Machine-learning estimates, not calculations

Compound	Symmetry	Case	Functional	Remark	Result
monoclinic HfO2	P21/c	C on O's site next to interstitial Be	ML-HSE	-	binding energy E_b (C_O[2−] + Be_i[0] -> (C_O–Be_i)[2−], energy released on pairing) 0.65 eV
AlN	-	Sn–Ca complex (Sn_Al–Ca_Al)	estimated HSE	shallow levels aren't counted	(0/2−) CTL above the VBM 4.9 eV
4H-SiC	P63mc, hexagonal	Fe–Ga complex (Fe_i–Ga_Si)	ML-estimated HSE	-	binding energy E_b (Ga_Si[1−] + Fe_i[2+] -> (Ga_Si–Fe_i)[1+], energy released on pairing) 1.34 eV
GaN	-	vacancy–Sr complex (V_Ga–Sr_Ga)	ML-predicted HSE	shallow levels aren't counted	(1−/2−) CTL below the CBM 0.95 eV
monoclinic ZrO2	-	Nb–In complex (Nb_Zr–In_Zr)	ML-HSE	shallow levels aren't counted	(1+/0) CTL above the VBM 0.41 eV
HfZrO4	Pc	Na on Hf's site next to Zn on Zr's site, an ordered alloy	estimated HSE	shallow levels aren't counted	(2−/3−) CTL above the VBM 1.66 eV
InP	-	Cl–Ga complex (Cl_i–Ga_P)	surrogate HSE	-	binding energy E_b (Ga_P[1−] + Cl_i[1+] -> (Ga_P–Cl_i)[0], energy released on pairing) 0.98 eV
TaLiO3	R3c, rhombohedral	diffusion of the Se_O-V_O complex, rhombohedral, neutral	surrogate r²SCAN	-	migration barrier 3.43 eV